Neural-network predictions for real and hypothetical materials (not simulated directly):

With ML-DFT-r2SCAN, we obtain for Ba3MgBi4O10 [P-3] a first moment of the normalized phonon density of states of 244 cm^-1.
With ML-DFT-r2SCAN, we obtain for Cs5ThO4(OH) [C2/m] a first moment of the normalized phonon density of states of 267 cm^-1.
Calculations on CsClO4 [Pnma] with ML-DFT-r2SCAN yield a first moment of the normalized phonon density of states of 428 cm^-1.
Calculations on La3Sc5O12 [Ia-3d] with ML-DFT-r2SCAN yield a first moment of the normalized phonon density of states of 327 cm^-1.
Calculations on MgLaPdAs [F-43m] with ML-r2SCAN+rVV10 yield a first moment of the normalized phonon density of states of 128 cm^-1.
With ML-DFT-r2SCAN, we obtain for ordered Sr0.5Ca0.5WO4 [Pnnm] a first moment of the normalized phonon density of states of 366 cm^-1.
With ML-r2SCAN+U, we obtain for AgFeRhF6 [P312] a first moment of the normalized phonon density of states of 258 cm^-1.
Calculations on CuAl2Bi3Se8 [R3m] with ML-DFT-r2SCAN yield a first moment of the normalized phonon density of states of 135 cm^-1.
Calculations on BiMgO2F [C2/c] with ML-DFT-r2SCAN yield a first moment of the normalized phonon density of states of 305 cm^-1.
Calculations on ordered Ba0.5Sr0.5PtO2 [Amm2] with ML-DFT-r2SCAN yield a first moment of the normalized phonon density of states of 275 cm^-1.
Calculations on CrMoF6 [R-3] with ML-r2SCAN+U yield a first moment of the normalized phonon density of states of 315 cm^-1.
With ML-DFT-r2SCAN, we obtain for ZnSc2Se4 [I-4] a first moment of the normalized phonon density of states of 158 cm^-1.
With ML-DFT-r2SCAN, we obtain for TaVSi [P4/nmm] a first moment of the normalized phonon density of states of 259 cm^-1.
With ML-DFT-r2SCAN, we obtain for MnSnO4 [I4_1md] a first moment of the normalized phonon density of states of 406 cm^-1.
Calculations on Hf2Mn3Ag9S14 [Immm] with ML-DFT-r2SCAN yield a first moment of the normalized phonon density of states of 160 cm^-1.
Calculations on cubic dysprosium oxide with ML-DFT-r2SCAN yield a first moment of the normalized phonon density of states of 305 cm^-1.
Calculations on ordered AlSnAs1.5P0.5 [C2] with ML-r2SCAN+rVV10 yield a first moment of the normalized phonon density of states of 204 cm^-1.
Calculations on Sb2O2(SeO4) [P2_12_12] with ML-r2SCAN+rVV10 yield a first moment of the normalized phonon density of states of 351 cm^-1.
Calculations on Ca7ThB4N10 [Cmce] with ML-DFT-r2SCAN yield a first moment of the normalized phonon density of states of 432 cm^-1.
With ML-DFT-r2SCAN, we obtain for Cu2CdSiTe2Se2 [C2] a first moment of the normalized phonon density of states of 151 cm^-1.
Calculations on Ba3InAs3 [Pnma] with ML-DFT-r2SCAN yield a first moment of the normalized phonon density of states of 104 cm^-1.
Calculations on LuCuO3 [R3m] with ML-DFT-r2SCAN yield a first moment of the normalized phonon density of states of 328 cm^-1.
Calculations on olivine-type Tm2ZnS4 with ML-DFT-r2SCAN yield a first moment of the normalized phonon density of states of 189 cm^-1.
With ML-DFT-r2SCAN, we obtain for Ca3SeO6 [R-3] a first moment of the normalized phonon density of states of 369 cm^-1.